# Predictions of a model fitted to DFT for possibly hypothetical materials

Formula  Symmetry  Case  Theory  Remark  Result
F₁₀In₆Mg₉O₁₅Ti  I4/mmm  -  ML-GW (G0W0@r2SCAN)  -  predicted band gap 4.44 eV
I-42m Cu2HgGeS4(103) on R-3m KLuS2(10-14), fit 4  -  -  ML-r2SCAN+rVV10 with HSE06 band edges  -  barrier height for holes going from the film to the substrate 0.59 eV
PRuTa  F-43m  -  ML-DFT-r2SCAN  -  shear modulus 82 GPa
GePd₃Sb₄Sr₂  P-4m2  -  ML-DFT-r2SCAN  -  plasma frequency 3.73 eV
junction between NaTaO₃ and AgSbO₃, coherently strained to (001)-oriented LaAl₀.₅In₀.₅O₃  -  -  an ML model of a dielectric-dependent hybrid + spin-orbit coupling  this method failed a lab check  barrier height for holes going from the first layer to the second layer -0.88 eV
LiO₂Si₂  P2₁/c  at 300 kelvin  ML-DFT-r2SCAN  -  isotopically pure lattice thermal conductivity 5.9 W m⁻¹ K⁻¹
Ti  Im-3m  Mg in dilute solid solution  ML-DFT-r2SCAN  -  solution energy relative to the elemental solute 0.58 eV
P21/m Nb2Se3(10-1) on P42/mnm MgF2(110)  -  -  ML-r2SCAN+rVV10 with HSE06 band edges  this method failed a lab check  Φ_Bn 2.97 eV
BiBO3  P21/c  B on Bi's site  ML-r2SCAN with HSE06 band edges  further charges may be stable  E(0/−) - E_VBM 3.64 eV
Ba₃CaO₆Sb₂  P-3m1  -  ML-DFT-r2SCAN  -  shear modulus 40.3 GPa
As₃Ca₆Sb  P4₂/nmc  -  ML-r2SCAN+rVV10  -  predicted band gap 1.25 eV
Be₆GeO₈ (120) surface  Cmcm  -  ML-DFT-r2SCAN  -  VBM depth below vacuum 7.00 eV
Ge₈In₃Sc  R3m  -  ML-DFT-r2SCAN  -  plasma frequency 2.48 eV
Nb2Pt3Se8  Pbam  -  ML-r2SCAN+rVV10  -  isotopically pure average lattice thermal conductivity at 300 K (r2SCAN, BTE) 9.5 W m⁻¹ K⁻¹
crystalline HfWC₂ on HfO₂, with 4.5 interfacial O atoms per nm²  -  -  ML-DFT-r2SCAN  a learned potential made the glass  work per unit area to separate the interface without relaxation 3.34 J/m2
CaLi₂Mo₆Se₈  P1  -  ML-HSEsol  -  static dielectric constant ε_0 17.2
Bi₂Pd₂Sr  I23  -  ML-r2SCAN+rVV10  -  shear modulus 14.2 GPa
CsTaTeO6  P-42c  -  ML-DFT-r2SCAN  -  r2SCAN high-frequency relative permittivity 3.88
Ba₂La₃Ru₅Y₅  P-1  -  ML-DFT-r2SCAN  -  predicted band gap 0.00 eV
orthorhombic perovskite-type YAlO₃(100) with a Tl(0001) overlayer  -  -  ML-r2SCAN+rVV10 with HSE06 band edges  -  Φ_Bn 2.99 eV
C₄H₁₀Al₃FNO₁₃As₃  P-1  -  ML-r2SCAN+rVV10  -  electron effective mass m* 0.90 mₑ
CaNi4Ir2  I4/mmm  -  ML-DFT-r2SCAN  -  plasma frequency 3.96 eV
amorphous bismuth calcium germanium oxide (Ca/(Bi+Ca+Ge) = 0.46, Ge/(Bi+Ca+Ge) = 0.04)  -  -  ML-r2SCAN with HSE06's shift  a learned potential made the glass; this method failed a lab check  predicted optical band gap (Tauc) 3.22 eV
IrPt₄Rh₇  P-3m1  neutral point defect V_Ir, Ir-rich limit  ML-DFT-r2SCAN  -  formation energy E_f 1.37 eV
S₂Zr₃  I4/mmm  -  ML-vdW-DF-cx  -  predicted band gap 0.00 eV
largely disordered PbTi on amorphous ZrO2  -  -  ML-DFT-r2SCAN  a learned potential made the glass  work per unit area to separate the interface without relaxation 1.92 J/m2
amorphous Si–As (83 at.% Si and 17 at.% As)  -  -  ML-r2SCAN+rVV10  a learned potential made the glass  mass density ρ_m 3.63 g/cc
Hf₃Mg₅  P-6m2  -  ML-r2SCAN+rVV10  -  ΔH_f 0.07 eV/atom
Al₂Co₇Mg₂TmY₃  I4/mmm  -  ML-DFT-r2SCAN  4f levels left out  predicted band gap 0.00 eV
NbO₆Ra₂Yb  Fm-3m  -  ML-DFT-r2SCAN  -  ε_∞ 4.69
LaC₂ in contact with Cd₂SeTe(001)  -  -  ML-r2SCAN with HSE06 band edges  this method failed a lab check  Φ_Bn -0.37 eV
AsTh₂Zn  Cmcm  -  ML-r2SCAN+rVV10  -  bulk modulus B 90 GPa